ordered Cd0.5Zn0.5Se [#8], at 300 kelvin / ML-r2SCAN+rVV10 / κL (isotopically pure) 5 W/(m·K)
NiZnF5 [#2], at 300 kelvin / ML-r2SCAN+U / κL (isotopically pure) 4 W/(m·K)
Li2Se2O7 [Pnma], at 300 K / ML-r²SCAN / κL (isotopically pure) 1.4 W/(m·K)
V2Cu3O8 [#64], at 300 kelvin / ML-r2SCAN+U / κL (isotopically pure) 6 W/(m·K)
Ga4SnO8 [C2/m] / ML-r²SCAN / directionally averaged lattice thermal conductivity κl at 300 K for a monoisotopic composition (Peierls–Boltzmann equation, r2SCAN) 14 W/(m·K)
Mg3Sb2 [#122], at 300 kelvin / ML-r2SCAN+rVV10 / κL (isotopically pure) 4 W/(m·K)
ordered CdSe0.2Te0.8 [#36], temperature: 300 / ML-r²SCAN / directionally averaged lattice thermal conductivity κl at 300 K for a monoisotopic composition (Peierls–Boltzmann equation, r2SCAN) 3.1 W/(m·K)
Mg2SiGeAs4 [#82] / ML-r2SCAN+rVV10 / directionally averaged lattice thermal conductivity κl at 300 K for a monoisotopic composition (Peierls–Boltzmann equation, r2SCAN) 17 W/(m·K)
CuP3O8 [R-3m], at 300 K / ML-r2SCAN+rVV10 / κL (isotopically pure) 3.2 W/(m·K)
RbGeF4 [#129], at 300 kelvin / ML-r2SCAN+U / κL (isotopically pure) 0.9 W/(m·K)
Sc4BaO7 [#15] / ML-r²SCAN / directionally averaged lattice thermal conductivity κl at 300 K for a monoisotopic composition (Peierls–Boltzmann equation, r2SCAN) 4 W/(m·K)
PbNd3MgAs3O14 [R-3m], temperature: 300 / ML-r²SCAN / directionally averaged lattice thermal conductivity κl at 300 K for a monoisotopic composition (Peierls–Boltzmann equation, r2SCAN) 1.2 W/(m·K)
UCoInO6 [#102], at 300 kelvin / ML-r²SCAN / κL (isotopically pure) 8 W/(m·K)
Al2SnS4 [P42/mmc] / ML-r2SCAN+rVV10 / directionally averaged lattice thermal conductivity κl at 300 K for a monoisotopic composition (Peierls–Boltzmann equation, r2SCAN) 2.1 W/(m·K)
ordered Si1.2Ge1.8N4 [#14], temperature: 300 / ML-r²SCAN / directionally averaged lattice thermal conductivity κl at 300 K for a monoisotopic composition (Peierls–Boltzmann equation, r2SCAN) 39 W/(m·K)
InSb3O14P2 [#1] / ML-r2SCAN+rVV10 / directionally averaged lattice thermal conductivity κl at 300 K for a monoisotopic composition (Peierls–Boltzmann equation, r2SCAN) 4 W/(m·K)